Output of a DFT surrogate (not first-principles results).

- TiN(001) bonded to Nb2O5(110) (B-type pentoxide type): ML-r2SCAN+rVV10 (remark: this method failed a lab check) work of separation 1.4 J/m2
- SrY3Te4 (Cm), (20-1) surface plane: ML-r²SCAN E_vac − E_F 2.9 eV
- tantalum pentoxide (Ta2O5) (C2/m): ML-HSE electronic dielectric constant 4.3
- GaNb4Te6Se2 (Imm2), (015) surface: ML-r2SCAN+rVV10 ionization potential (IP) 4.9 eV
- C10H12InCl2O6 (C2/c): ML-r2SCAN+rVV10 compression modulus 16 GPa
- NiTmInO4 (Pmc21): ML-r²SCAN formation energy -2.4 eV per atom
- ordered Ga0.5Al0.5Sb (P-4m2): ML-HSEsol electronic dielectric constant 12
- Ru3Sr/ZrO2: ML-r²SCAN (remark: a learned potential made the glass; this method failed a lab check) Φ_m,eff 3.6 eV
- Cmmm Nb5B6(010) on F-43m BN(111)B, fit 3: ML-r2SCAN+rVV10 with HSE06 band edges (remark: this method failed a lab check) Φ_Bn 3.3 eV
- Ni6ScGa (P4/mmm), (110) surface: ML-GGA-PBEsol E_vac − E_F 4.2 eV
- LaPt5/c-BN(110) interface: ML-r²SCAN interface energy E_int 3.5 J/m2
- NiAl(110) bonded to LiTaO3(10−10) (lithium niobate type): ML-r2SCAN+rVV10 (remark: this method failed a lab check) work of separation 1.0 J/m2
- cubic Al(110)/cubic Nb3Sn(111) interface: ML-r2SCAN+rVV10 (remark: this method failed a lab check) work of separation 3.6 J/m2
- HgHf4P6 (Cmcm), neutral point defect V_P, P-rich regime: ML-r²SCAN defect formation energy 1.3 eV
- ZrTiCr2Cu2Ir2 (R-3m), (10-14) surface plane: ML-r²SCAN E_vac − E_F 3.9 eV
- Ba2Ga2O5 (Imma), neutral point defect V_O, O-rich regime: ML-r²SCAN defect formation energy 4.0 eV
- P-4m2 HgCdTe2(100) [zincblende (110)] on Fm-3m MnS(100): ML-r2SCAN+rVV10 (remark: this method failed a lab check) work of separation 0.3 J/m2
- rhombohedral IrF3(01-12) contacted by tetragonal Mo2N(001): ML-r2SCAN+rVV10 with HSE06 band edges (remark: this method failed a lab check) Φ_Bn 2.4 eV
- Ru with V in solid solution (600 K): ML-r²SCAN ΔG_seg (bulk → GB) -0.2 eV
- MgCu3O4 (Cmmm), neutral point defect V_O, O-rich regime: ML-r²SCAN defect formation energy 2.7 eV
- LaC2/CdTe(110) interface: ML-r2SCAN with HSE06 band edges (remark: this method failed a lab check) Φ_Bn -0.2 eV
- Sr15Sb10F6 (I4/mcm), fluorine vacancy migration, ion charge: -1, path: the easiest: ML-HSE06 on a learned potential's paths migration energy barrier 1.8 eV
- stannous chloride (SnCl2) (P-3m1), (10-10) surface plane, from the bulk band edges: ML-r2SCAN+rVV10 ionization potential (IP) 6.1 eV
- Pd2CuAg3 (P-1): ML-r²SCAN predicted VBM–CBM gap 0.0 eV
- amorphous Ta70Bi30 oxynitride with 68% N: ML-r2SCAN+rVV10 (remark: a learned potential made the glass) modulus of elasticity 108 GPa
- BeGa2Al2O7 (P21), (100) surface plane: ML-r²SCAN ionization potential (IP) 7.3 eV
- rhombohedral BaSiF6(11-20)/rhombohedral PdCoO2(01-12) interface: ML-r2SCAN+rVV10 (remark: this method failed a lab check) work of separation 0.6 J/m2
- C9H11BrN2O (P-1): ML-r2SCAN+rVV10 valence-band hole effective mass 7 m_0
- Ia-3 In2O3(100) on Pca21 ZrO2(100): ML-r2SCAN+rVV10 with HSE06 band edges valence band discontinuity ΔE_v (positive if higher in In2O3) 0.6 eV
- SrMgSc4S8 (R3m): ML-r²SCAN valence-band hole effective mass 1.8 m_0
- ordered CaTe0.25Se0.75 (R-3m), (0001) surface plane, from the bulk band edges: ML-HSE ionization potential (IP) 5.8 eV
- tetragonal Fe2B(001)/cubic Mg3NF3(100) interface: ML-r2SCAN+rVV10 (remark: this method failed a lab check) work of separation 1.4 J/m2